Estimated by a model fitted to DFT

[ML-hybrid DFT (HSE06)] zincblende BN, arsenic on the nitrogen site adjacent to zinc on the boron site: binding energy (positive if they attract) (As_N(+1) + Zn_B(0) → As_N–Zn_B(+1)) = 1.93 eV